Machine-learning estimates, not calculations

Compound	Space group	Case	Functional	Result
wurtzite GaN	-	Hf in place of one Ga atom beside Ge substituting for Ga	ML-HSE06	complex binding energy for total charge +2 -0.44 eV
litharge-type SnO	-	Si substituting for Sn and a single O vacancy on neighbouring sites	ML-estimated HSE06	binding energy at E_F = the valence band's top 0.28 eV
bixbyite In2O3	Ia-3	N_O-Ti_In complex	ML-HSE06	binding energy with the Fermi level at the host's own trapped hole's level -1.11 eV
β-Ga2O3	-	nearest-neighbour pair of Zr at a site normally held by Ga and one Mo atom in place of a host Ga atom	ML-predicted HSE06	binding energy of the complex formed via Mo_Ga(+1) + Zr_Ga(+1) → Mo_Ga–Zr_Ga(+2) -0.3 eV
rhombohedral LaAlO3	-	Nb_Al-Cr_i pair	ML-HSE06	binding energy (positive if they attract) (Fermi level at the conduction band's bottom) 0.86 eV
InGaZnO4	P2/m	complex of Al in place of one Ga atom and Hf replacing a Ga atom, an ordered alloy	surrogate HSE06	binding energy (positive if they attract) (Al_Ga(0) + Hf_Ga(+1) → Al_Ga–Hf_Ga(+1)) 0.08 eV
m-ZrO2	-	complex of substitutional phosphorus on the zirconium sublattice and a carbon interstitial	estimated HSE06	pair binding energy (P_Zr(-1) + C_i(-2) → P_Zr–C_i(-3)) 1.75 eV
rock-salt MgO	-	Sn on Mg's site next to Zn on Mg's site	ML-predicted HSE06	charge-conserving binding energy for Sn_Mg(0) + Zn_Mg(-1) → Sn_Mg–Zn_Mg(-1) 0.44 eV
cuprite Cu2O	-	O on Cu's site next to Te on O's site	estimated HSE06	stabilization energy of the pair in O_Cu(-1) + Te_O(0) → O_Cu–Te_O(-1) 1.74 eV
zinc-blende BAs	-	Ti on B's site next to interstitial O	estimated HSE06	binding energy (positive if they attract) (Ti_B(+1) + O_i(0) → Ti_B–O_i(+1)) 0.51 eV
HfO2	Pca21	Ag at a site normally held by Hf immediately neighbouring one Ta atom in place of a host Hf atom	ML-predicted HSE06	energy gain upon Ag_Hf(-3) + Ta_Hf(-2) → Ag_Hf–Ta_Hf(-5) -0.5 eV
beta-Si3N4	P63/m	1NN complex of an extra Cr atom between lattice sites with the H interstitial	ML-estimated HSE06	binding energy with the Fermi level at the valence band's top -1.43 eV
Hf0.5Zr0.5O2 in hafnia's polar orthorhombic form, with Hf and Zr in alternate (001) planes	-	W on the Zr sublattice directly beside one Cu atom in an interstitial position	ML-HSE06	energy released by the reaction W_Zr(-3) + Cu_i(-1) → W_Zr–Cu_i(-4) 0.65 eV
ZrSiO4	I41/amd	complex of In at a Si site and K substituting for Zr	ML-predicted HSE06	pair binding energy at total charge -1 0.42 eV
ceria (CeO2)	Fm-3m	Ba at a site normally held by Ce and a single N interstitial on neighbouring sites	ML-estimated HSE06	binding energy of the pair in charge state -2 0.42 eV
rutile TiO2	-	N-on-O substitution paired with Si occupying one Ti site at nearest-neighbour distance	ML-estimated HSE06	binding energy (positive if they attract) (N_O(-1) + Si_Ti(0) → N_O–Si_Ti(-1)) -0.03 eV
4H-SiC	-	Sn replacing a Si atom beside Ge at a Si site	ML-estimated HSE06	binding energy (positive if they attract) (between neutral defects) -0.08 eV
θ-Al2O3	C2/m	complex of boron in place of one aluminum atom and cadmium replacing an aluminum atom	estimated HSE06	binding energy of the complex formed via B_Al(+1) + Cd_Al(0) → B_Al–Cd_Al(+1) 0.56 eV
diamond cubic Si	Fd-3m	Al on Si's site next to interstitial vanadium (V, which isn't a vacancy)	ML-predicted HSE	binding energy (positive if they attract) (Al_Si(-1) + vanadium_i(+2) → Al_Si–vanadium_i(+1)) 1.17 eV
zinc-blende GaAs	-	Be on Ga's site next to C on Ga's site	ML-predicted HSE06	binding energy at E_F = mid-gap 0.25 eV
bulk hexagonal BN	-	Ti substituting for B in the first coordination shell of O on the N sublattice	ML-HSE06	neutral complex dissociation energy 3.07 eV
zinc-blende GaP	F-43m	single Ag atom replacing Ga and the S-on-P substitution side by side	ML-HSE06	Fermi-level-dependent binding energy at the conduction band's bottom 1.16 eV
zinc-blende ZnS	-	first-neighbour pair formed by La substituting for Zn and the Cr interstitial	ML-predicted HSE06	association energy for La_Zn(+1) + Cr_i(+1) → La_Zn–Cr_i(+2) -0.25 eV
rutile SnO2	-	Ga_Sn-Cl_i complex	surrogate HSE06	binding energy (positive if they attract) (Fermi level at the valence band's top) 0.62 eV
α-quartz SiO2	-	F_O-Na_Si pair	ML-predicted HSE06	fixed-charge binding energy for F_O(+1) + Na_Si(+1) → F_O–Na_Si(+2) 1.58 eV
Si2N2O	Cmc21	Ca substituting for Si next to a V_O vacancy	ML-predicted HSE06	binding energy of the neutral pair 4.16 eV
wurtzite ZnO	P63mc	C atom at an interstitial site paired with an extra, interstitial Cl atom	ML-predicted HSE06	binding energy (positive if they attract) (C_i(0) + Cl_i(+1) → C_i–Cl_i(+1)) 0.76 eV
wurtzite AlN	-	Ba on Al's site next to interstitial C	surrogate HSE06	energy released by the reaction Ba_Al(+1) + C_i(+2) → Ba_Al–C_i(+3) 2.16 eV
germanium	-	Sb on Ge's site next to interstitial Co	estimated HSE06	binding energy (positive if they attract) (Sb_Ge(+1) + Co_i(+1) + 2 e⁻ → Sb_Ge–Co_i(0)) -0.15 eV
CuAu-I ordered InGaAs2	P-4m2	Y on Ga's site next to Y on In's site, an ordered alloy	estimated HSE06	binding energy (Fermi level at the valence band's top) -0.03 eV
tetragonal SrTiO3	-	Fe_Ti substitutional defect next to Mg at a site normally held by Ti	ML-predicted HSE06	energy gain upon Fe_Ti(+1) + Mg_Ti(-2) → Fe_Ti–Mg_Ti(-1) 0.13 eV
2H-WS2	P63/mmc	complex of substitutional Mg on the W sublattice and Mn in place of one W atom	ML-predicted HSE06	reaction energy gain for Mg_W(-1) + Mn_W(+1) → Mg_W–Mn_W(0) 0.8 eV